Surrogate-model predictions

* hexagonal YCuO₂(11-22) deposited on orthorhombic PbZrO₃(001): ML-r2SCAN+rVV10 work of separation per unit area 1.44 J/m^2
* orthorhombic Si₂N₂O(110) deposited on cubic Ar(110): ML-r2SCAN+rVV10 work of separation per unit area 0.13 J/m^2
* TiO₂(110) [P4₂/mnm] deposited on zinc-blende AlSb(100): ML-r2SCAN+rVV10 work of separation per unit area 1.14 J/m^2
* Fm-3m TiC(100) on F-43m ScAuSn(100): ML-r2SCAN+rVV10 (remark: this method failed a lab check: work of separation) work of separation per unit area 1.43 J/m^2
* cubic SrTl(110) deposited on orthorhombic Sr₃As₄(010): ML-r2SCAN+rVV10 (remark: this method failed a lab check: work of separation) work of separation per unit area 0.99 J/m^2
* tetragonal Ti₄O₅(001) deposited on cubic BAs(100): ML-r2SCAN+rVV10 (remark: this method failed a lab check: work of separation) work of separation per unit area 2.24 J/m^2
* hexagonal NbN(10-10) deposited on hexagonal Sr(0001): ML-r2SCAN+rVV10 work of separation per unit area 2.16 J/m^2
* tetragonal SmSF(001) deposited on rock-salt LiF(100): ML-r2SCAN+rVV10 work of separation per unit area 0.36 J/m^2
* orthorhombic Mo₂C(101) deposited on hexagonal Mo₂GaC(0001): ML-r2SCAN+rVV10 work of separation per unit area 4.92 J/m^2
* Pm-3m NdZn(111) on R-3m KLaO2(10-14): ML-r2SCAN+rVV10 (remark: this method failed a lab check: work of separation) work of separation per unit area 0.97 J/m^2
* ZnO(10−10) covered by Zr(0001): ML-r2SCAN+rVV10 (remark: this method failed a lab check: a work of adhesion's change between two substrates) interface separation energy 2.81 J/m^2
* hexagonal YCu₅(10-10) deposited on trigonal MgI₂(0001): ML-r2SCAN+rVV10 (remark: this method failed a lab check: work of separation) work of separation per unit area 0.31 J/m^2
* cubic ScSe(100) deposited on rhombohedral PdCoO₂(01-15): ML-r2SCAN+rVV10 work of separation per unit area 2.98 J/m^2
* LaInO₃(001) covered by Ag(001): ML-r2SCAN+rVV10 (remark: this method failed a lab check: a work of adhesion's change between two substrates) interface separation energy 1 J/m^2
* Cmcm BaPd(010) on Fm-3m Ni(110): ML-r2SCAN+rVV10 work of separation per unit area 2.04 J/m^2
* I4/mcm Mo5Si3(101) on Fm-3m LaMg3(110): ML-r2SCAN+rVV10 work of separation per unit area 2.68 J/m^2
* I4/mmm La2BiO2(101) on Pna21 ZnCl2(110): ML-r2SCAN+rVV10 (remark: this method failed a lab check: work of separation) work of separation per unit area 1.06 J/m^2
* Pm-3n Nb3Au(100) on Fm-3m Ir(111): ML-r2SCAN+rVV10 work of separation per unit area 5.16 J/m^2
* Pbcn W2C(101) on P213 PtAl(111): ML-r2SCAN+rVV10 work of separation per unit area 4.4 J/m^2
* columbite MgNb₂O₆(100) deposited on rhombohedral RbLuO₂(0001): ML-r2SCAN+rVV10 work of separation per unit area 0.91 J/m^2
* cubic MgAu(111) deposited on cubic CdTe(111)A: ML-r2SCAN+rVV10 (remark: this method failed a lab check: work of separation) work of separation per unit area 1.07 J/m^2
* bcc Cs(100) deposited on A15 Cr₃Si(100): ML-r2SCAN+rVV10 work of separation per unit area 0.78 J/m^2
* tetragonal AgInSe₂(101) deposited on cubic NaF(100): ML-r2SCAN+rVV10 work of separation per unit area 0.22 J/m^2
* cubic TaC(100) deposited on cubic V₃Si(100): ML-r2SCAN+rVV10 work of separation per unit area 2.99 J/m^2